{"formula": "La2GaCrSe6", "sg": "P63/mmc", "xc": "ML-r2SCAN", "conduction-band effective mass [m_0]": 0.61}
{"formula": "TaSnSrCsO₆", "sg": "F4̄3m", "xc": "ML-r2SCAN", "conduction-band effective mass [m_0]": 0.87}
{"formula": "SnAlCsO₄", "sg": "Pna2₁", "xc": "ML-r2SCAN", "conduction-band effective mass [m_0]": 0.47}
{"formula": "Mo3Se2SO12", "sg": "P1", "xc": "ML-r²SCAN+rVV10", "conduction-band effective mass [m_0]": 4.4}
{"formula": "HgAl2Te4", "sg": "I-4", "xc": "ML-r2SCAN", "conduction-band effective mass [m_0]": 0.245}
{"formula": "Bi₂Pa₃Br₂Cl₃O₉", "sg": "P1̄", "xc": "ML-r²SCAN+rVV10", "conduction-band effective mass [m_0]": 8.6}
{"formula": "YBi2S3O12F3", "sg": "Pnma", "xc": "ML-r2SCAN", "conduction-band effective mass [m_0]": 1.86}
{"formula": "CoCdBaF₆", "sg": "P3̄1c", "xc": "ML-r²SCAN+U", "conduction-band effective mass [m_0]": 0.60}
{"formula": "Zr₇K₂As₂O₁₂", "sg": "P3̄", "xc": "ML-r2SCAN", "conduction-band effective mass [m_0]": 1.35}
{"formula": "YbErO₃", "sg": "Pnma", "xc": "ML-r²SCAN+U", "conduction-band effective mass [m_0]": 29}
{"formula": "Hf₈CaSr₃O₂₀", "sg": "Pccn", "xc": "ML-r2SCAN", "conduction-band effective mass [m_0]": 1.21}
{"formula": "Ru₄BeZr₂Mg₃O₁₈", "sg": "Cmmm", "xc": "ML-r2SCAN", "conduction-band effective mass [m_0]": 2.19}